Estimates, from a fitted model

For each compound: ML-estimated band gap [eV]; ML-estimated hardness [GPa]
Ba0.05Ca0.95Te, 3.69, 1.6
ErSBr, 3.78, 1.8
Nb2Ni3O8, 2.75, 9
Ni0.25Te2Mn0.25Ge0.75, 0.40, 1.8
CoSrSO, 1.38, 3.7
SnFeCa, 0.39, 3.6
CdBClO2, 4.68, 2.4
Mo2O10TaY, 3.09, 5.4
ZnLi2SiSe4 (No. 7), 3.12, 2.4
Zn6S4.97Se0.03Cl2, 2.79, 1.8
Ag0.96Na0.04InS2 (No. 122), 1.96, 1.5
WPr3S6F3 (No. 176), 1.86, 3.4
CdSn2TeS6, 1.82, 1.6
MoK2Se4 (No. 121), 1.74, 0.9
Ba3Lu2As4S16, 2.48, 2.0
K0.92Li0.08SbSe2, 1.43, 0.76
Zn0.85Mg0.15S, 3.75, 2.3
FeSCl, 1.63, 2.6
Cs2.9Ag0.1AsSe4, 1.88, 0.9
Pb0.73Ge0.27O, 2.39, 2.7
MoH6C9O3 (No. 11), 2.92, 2.7
Ca2H3F, 3.68, 3.6
Sr0.92Ba0.08Pr2Se4, 2.10, 2.6
Ni0.9Ti0.1As2S4, 1.21, 1.4
Sb2Se2.21S0.79, 1.25, 0.78
Ag0.97Mg0.03F2, 1.98, 1.9
In2Ca3As4, 0.94, 3.4
Cs2Cd3Br8, 3.95, 0.47
AlRbTe2, 2.61, 1.0
Mg4Te3As2, 1.76, 2.1
CuTiLa2O6, 1.73, 8
IrBiO3, 0.96, 7.6